Estimates for ideal, clean interfaces

## Hf3Ge2(110) on TmNiSb(110)
surrogate r²SCAN+rVV10 results
remark: this method failed a lab check: work of separation
work of separation: 2.9 J/m²

## I4/mcm Ta2B(101) on C2/m Pt3Si(10-1)
surrogate r²SCAN+rVV10 results
work of separation: 5.5 J/m²

## Pd3S(001) on Cu3Au(100)
surrogate r²SCAN+rVV10 results
work of separation: 2.8 J/m²

## Ru(10-11) on Pd3Sn(110)
surrogate r²SCAN+rVV10 results
work of separation: 3.8 J/m²

## ZrMo2(100) on Cu3VSe4(100)
surrogate r²SCAN+rVV10 results
remark: this method failed a lab check: work of separation
work of separation: 2.9 J/m²

## I-43m Ca4Al6O13(100) on Fm-3m BaS(100)
surrogate r²SCAN+rVV10 results
work of separation: 0.9 J/m²

## Pm-3m LaZn(110) on P-4m2 Si3Ge(110) [diamond structure (100)]
surrogate r²SCAN+rVV10 results
remark: this method failed a lab check: work of separation
work of separation: 2.6 J/m²

## CoSi2(111) on SrSe(100)
surrogate r²SCAN+rVV10 results
remark: this method failed a lab check: work of separation
work of separation: 0.7 J/m²

## LaSn3(110) on trigonal La2O3(0001)
surrogate r²SCAN+rVV10 results
remark: this method failed a lab check: work of separation
work of separation: 1 J/m²

## orthorhombic CsPbBr3(010) on Rb2Se(110)
surrogate r²SCAN+rVV10 results
work of separation: 0.7 J/m²

## ZnSe(111)A on SrMg2As2(0001)
surrogate r²SCAN+rVV10 results
work of separation: 0.7 J/m²

## Pm-3n V3Ge(100) on Ibam Ba2ZnAs2(010)
surrogate r²SCAN+rVV10 results
remark: this method failed a lab check: work of separation
work of separation: 1.7 J/m²

## P63/mmc AuSn(0001) on Pm-3m HoHg(100)
surrogate r²SCAN+rVV10 results
work of separation: 3.2 J/m²

## Bi2Ir2O7(100) on ScS(100)
surrogate r²SCAN+rVV10 results
work of separation: 2.3 J/m²

## AgGaS2(110) on Na2O(111)
surrogate r²SCAN+rVV10 results
work of separation: 0.3 J/m²

## HoTl(110) on Au2O3(010)
surrogate r²SCAN+rVV10 results
remark: this method failed a lab check: work of separation
work of separation: 4.9 J/m²

## P6/mmm YCu5(10-10) on Pm-3m ScAl3(100)
surrogate r²SCAN+rVV10 results
work of separation: 3 J/m²

## rock salt-structured KBr(110)–Pt3Sn(111) interface
surrogate r²SCAN+rVV10 results
remark: this method failed a lab check: a work of adhesion's change between two substrates
work of separation: 0.6 J/m²

## Fe2B(001) on TlBr(100)
surrogate r²SCAN+rVV10 results
remark: this method failed a lab check: work of separation
work of separation: 0.7 J/m²

## Pm-3m MgAu(111) on Pnnm CaCl2(110)
surrogate r²SCAN+rVV10 results
remark: this method failed a lab check: work of separation
work of separation: 0.4 J/m²

## Nb(111) on Ho(0001)
surrogate r²SCAN+rVV10 results
work of separation: 3.4 J/m²

## NbSb2(20-1) on MgSc2S4(100)
surrogate r²SCAN+rVV10 results
remark: this method failed a lab check: work of separation
work of separation: 0.6 J/m²

## CoGa3(111) on hexagonal C(0001)
surrogate r²SCAN+rVV10 results
work of separation: 0.3 J/m²

## molybdenum disilicide-structured WSi2(101)–Pt(001) interface
surrogate r²SCAN+rVV10 results
remark: this method has passed no lab check, and failed one on pairs that react
work of separation: 4.8 J/m²